Surrogate-model predictions

Compound & Theory & Remark & Work of separation W_sep [J m⁻²] \\
\hline
cubic FeRh(110) with a tetragonal VNi3(112) overlayer & estimated r2SCAN+rVV10 & - & 4.64 \\
monoclinic TaON(11-1) with a tetragonal HgCdTe2(001) [zincblende (100)] overlayer & estimated r2SCAN+rVV10 & - & 0.42 \\
Al(111)–Sr2TiO4(001) interface & estimated r2SCAN+rVV10 & this method failed a lab check: a work of adhesion's change between two substrates & 1.07 \\
tetragonal Ta5Si3(211) with a hexagonal Ti(10-10) overlayer & estimated r2SCAN+rVV10 & - & 4.51 \\
orthorhombic LaInO3(100) with a fcc Al(100) overlayer & estimated r2SCAN+rVV10 & this method failed a lab check: work of separation & 1.9 \\
hexagonal Si3N4(10-10) with a rhombohedral Ba3Nb2O8(0001) overlayer & estimated r2SCAN+rVV10 & - & 1.76 \\
Pm-3n Nb3Sn(110) on Pm-3m ZrRu(110) & estimated r2SCAN+rVV10 & - & 3.96 \\
monoclinic Nb2O5(100) with a TaN(10-10) [P-6m2] overlayer & estimated r2SCAN+rVV10 & this method failed a lab check: work of separation & 1.33 \\
SnSe(100) [Pnma] with a bcc W(110) overlayer & estimated r2SCAN+rVV10 & this method failed a lab check: work of separation & 2.07 \\
fcc Pb(111) with a cementite-type Cr3C(011) overlayer & estimated r2SCAN+rVV10 & - & 2.65 \\
Ce(001) on NaTaO3(120) (orthorhombic perovskite structure) & estimated r2SCAN+rVV10 & this method failed a lab check: a work of adhesion's change between two substrates & 1.57 \\
Pm-3m NbRh3(111) on P-6m2 LiPd(0001) & estimated r2SCAN+rVV10 & - & 3.73 \\